Learned estimates of DFT results for real and hypothetical materials:

[ML-r2SCAN] SrY2Si4O12 (P4/nbm), (110) surface: VBM depth below vacuum = 5.73 eV
[ML-r2SCAN] crystalline HfNbN2 on amorphous Al2O3 with 2 O/nm² between them (remark: a learned potential made the glass; this method failed a lab check): gate electrode EWF = 4.12 eV
[ML-r²SCAN+D4] (001) Nb2VSe8Te surface (No. 11): specific surface energy = 0.17 J/m²
[an ML model of a dielectric-dependent hybrid with spin–orbit coupling] interface of Ba0.5Pb0.5Hf0.5Ti0.5O3 with yttrium indium oxide grown on KNbO3(001) (remark: this method failed a lab check): VBO (Ba0.5Pb0.5Hf0.5Ti0.5O3 − YInO3) = 0.55 eV
[ML-r2SCAN] (101) MoO3 surface (No. 129), from the bulk band edges: VBM depth below vacuum = 8.30 eV
[ML-r2SCAN] PdGaF7 (P-1), Pd and F on each other's sites, charge: 0: defect formation energy E_form of a closely spaced antisite pair = 3.92 eV
[ML-r2SCAN] AlSiCN (No. 31), O substitutional on N (remark: further charges may be stable): E(0/1-) - E_VBM = 3.81 eV
[ML-r2SCAN] KMnScS3 (Cmcm): optical dielectric constant = 5.21